Surrogate-model predictions

Within ML-r2SCAN+rVV10, Fm-3m Ca(111) on Pm-3m TmAu(110) is found to have a work of separation of 1.54 J/m².
SrH2 (100) with a MgTe (11-20) overlayer was studied in ML-r2SCAN+rVV10, where its work of separation equals 0.67 J/m².
rhombohedral Ga2O3 (01-12) with a Pt3Si (110) overlayer was studied in ML-r2SCAN+rVV10 (remark: this method failed a lab check: work of separation), where its work of separation equals 2.08 J/m².
LiCl (100) with a Ta6S (10-1) overlayer was studied in ML-r2SCAN+rVV10 (remark: this method failed a lab check: work of separation), where its work of separation equals 0.66 J/m².
cubic PbTiO3 (100) with a Ca4As2O (001) overlayer was studied in ML-r2SCAN+rVV10, where its work of separation equals 1.1 J/m².
Within ML-r2SCAN+rVV10, Fm-3m ScB12(110) on Pbca HfO2(010) (remark: this method failed a lab check: work of separation) is found to have a work of separation of 2.6 J/m².
Re (0001) with a Zr (10-10) overlayer was studied in ML-r2SCAN+rVV10, where its work of separation equals 4.6 J/m².
Within ML-r2SCAN+rVV10, P-3m1 NiTe2(0001) on P63mc MoN(11-20) is found to have a work of separation of 1.51 J/m².
Within ML-r2SCAN+rVV10, Fm-3m ScSb(100) on Pm-3m ScAl3(110) is found to have a work of separation of 1.63 J/m².
CuSe2 (001) with a hexagonal C (0001) overlayer was studied in ML-r2SCAN+rVV10, where its work of separation equals 0.28 J/m².
P-6m2 NbN(10-11) on P6/mmm VB2(10-11) was studied in ML-r2SCAN+rVV10, where its work of separation equals 5.48 J/m².
I41/amd Sn(101) on P63/mmc Hf2S(0001) was studied in ML-r2SCAN+rVV10, where its work of separation equals 3.24 J/m².
WTe2 (001) with a BaAg2 (011) overlayer was studied in ML-r2SCAN+rVV10, where its work of separation equals 0.81 J/m².
Ni3Sn4 (20-1) with a ThIr5 (11-21) overlayer was studied in ML-r2SCAN+rVV10, where its work of separation equals 3.45 J/m².
PrOI (001) with a CaCN2 (01-12) overlayer was studied in ML-r2SCAN+rVV10, where its work of separation equals 0.22 J/m².
Within ML-r2SCAN+rVV10, Ac (111) with an InBi (001) overlayer is found to have a work of separation of 1.52 J/m².
P42/mnm IrO2(101) on R-3m LaCuO2(11-20) was studied in ML-r2SCAN+rVV10 (remark: this method failed a lab check: work of separation), where its work of separation equals 1.13 J/m².
Within ML-r2SCAN+rVV10, PbS (111) with a β-W (111) overlayer (remark: this method failed a lab check: work of separation) is found to have a work of separation of 2.68 J/m².
Pm-3m LaZn(110) on P-43m Cu3NbS4(110) was studied in ML-r2SCAN+rVV10 (remark: this method failed a lab check: work of separation), where its work of separation equals 1.74 J/m².
Within ML-r2SCAN+rVV10, MgRh2O4 (100) with a NbO (110) overlayer (remark: this method failed a lab check: work of separation) is found to have a work of separation of 4.82 J/m².
Ge2ON2 (100) with a Ti3O (0001) overlayer was studied in ML-r2SCAN+rVV10 (remark: this method failed a lab check: work of separation), where its work of separation equals 4.74 J/m².
Re (0001) with a Ba3SnO (100) overlayer was studied in ML-r2SCAN+rVV10, where its work of separation equals 2.19 J/m².
Ba4Ta2O9 (10-12) with a cubic TaN (100) overlayer was studied in ML-r2SCAN+rVV10 (remark: this method failed a lab check: work of separation), where its work of separation equals 1.06 J/m².
Within ML-r2SCAN+rVV10, Sc (0001) on Ta-terminated Ta2AlC (0001) (remark: this method has passed no lab check, and failed one on pairs that react) is found to have a work of separation of 3.75 J/m².